Values estimated by a neural network (not simulated directly):

* Pd2Nb3Ga4 (P2_1/c, #14): ML-DFT (r2SCAN) density of states at the Fermi level 0.424 per eV per atom
* RhPd2B (Pmmn, #59): ML-DFT (r2SCAN) density of states at the Fermi level 0.570 per eV per atom
* AgMg2Ga (R3m, #160): ML-DFT (r2SCAN) density of states at the Fermi level 0.272 per eV per atom
* Mg4NiMo (Immm, #71): ML-DFT (r2SCAN) density of states at the Fermi level 0.489 per eV per atom
* ScCaAg (P4/nmm): ML-DFT (r2SCAN) density of states at the Fermi level 0.87 per eV per atom
* HfZrAs2 (R-3m, #166): ML-DFT (r2SCAN) density of states at the Fermi level 0.463 per eV per atom
* V2Rh3Pt4 (C2/m, #12): ML-DFT (r2SCAN) density of states at the Fermi level 0.96 per eV per atom
* Sr5Re (Cm): ML-DFT (r2SCAN) density of states at the Fermi level 0.78 per eV per atom